Estimates, from a fitted model

Table. ML-estimated hardness [gigapascals].
HoCuS3 is 2.84
BaB is 2.62
Ge60Se4 is 5.5
InTeAu is 2.32
Ta2SnC is 4.41
DyO6 is 2.58
Co2O2Sr is 6.3
Ir3Sn4 is 5.9
K3InO3 is 1.89
Sc0.9Ho0.1BO3 is 8.3
B3.2Te0.8C is 17.3
Ir0.96Ni0.04 is 2.40
Cu3As0.9Sb0.1S4 is 2.76
LuTl3C3 is 3.46
NbCrFe is 10.8
S2Mn0.5Ni0.5Pd3 is 2.68